A machine-learned model estimated all of the following values to approximate the stated functional; they are not calculations or measurements. Some random noise has been added.

Applied to the Cr_i–Si_O complex in hexagonal La2O3 (P-3m1, no. 164), ML-estimated HSE06 hybrid DFT gives the pairing energy (neutral defects, positive if bound) as 3.4 eV.
If you need the binding energy (positive if they attract) (between neutral defects) for a vacancy–Mn defect pair (V_Si–Mn_Si) in sinoite (disilicon dinitride oxide), ML-estimated HSE06 hybrid DFT gives about 3.28 eV.
The ML-estimated HSE06 hybrid DFT binding energy (energy released on pairing) for neutral defects for the (Mnᵢ + W_{C}) complex in diamond (carbon) is 5.0 eV.
Evaluating the relaxed separation work for a film of Co(0001) on tetragonal zirconia-type ZrO₂(001) with an amount of sulfur equivalent to 0.21 ML at the interface (remark: this method failed a lab check: a work of adhesion's change between two substrates) with ML-estimated r2SCAN+rVV10 gives about 0.5 J/m2.
For a sulfur–palladium defect pair (SSi–PdSi) in zinc-blende Si0.5Ge0.5 (No. 216, alloy with ordered site occupancy), the ML-estimated HSE06 hybrid DFT binding energy for neutral defects (positive means attraction) is 1.58 eV.
We consider the Ge_Si substitutional defect at the buried interface of ScPd₃-covered Si(111) (remark: an idealized interface), for which the ML-estimated r2SCAN meta-GGA segregation energy per atom (most stable interface position minus a position inside the semiconductor) is 0.2 eV.
When Nb on Si's site next to interstitial Mn in 3C-SiC (F-43m) is treated with ML-estimated HSE06 hybrid DFT, the E$_{b}$ (neutral defects, > 0 is attractive) is 1.04 eV.
[ML-estimated HSE06 hybrid DFT] The pairing energy (neutral defects, energy released on pairing) for Sn on Si's site next to interstitial Co in diamond cubic Si (Fd-3m) is 0.00 eV.
The ML-estimated HSE06 hybrid DFT functional places the stepwise interstitial binding energy for a single nickel interstitial added to the N4V complex in Ge (remark: all defects neutral) at about 0.8 eV.
Within the ML-estimated HSE06 hybrid DFT approximation, the complex binding energy (energy released on pairing) for neutral defects for a vacancy of O next to Bi on Sn's site in rutile SnO2 (P42/mnm) takes the value 1.2 eV.
Applied to the Ni₅Ga₃/Si(111) interface with an interstitial tantalum atom (remark: an idealized interface), ML-estimated r2SCAN meta-GGA gives the interface segregation energy (referenced to the dopant inside the semiconductor, negative if the best interface site attracts it) as -2.73 eV.
Evaluating the binding energy (positive if they attract) (between neutral defects) for a complex of the Cu interstitial and a substitutional Ni impurity at the Mo site in molybdenite (molybdenum disulfide) (P6_3/mmc) with ML-estimated HSE06 hybrid DFT gives 1.7 eV.
For the interfacial work of separation of an interface holding 13.8 manganese atoms per square nanometre between Nb(110) and Ta₂C(011̄1) (remark: this method has passed no lab check, and failed one on pairs that react), ML-estimated r2SCAN+rVV10 yields 5.3 J/m2.
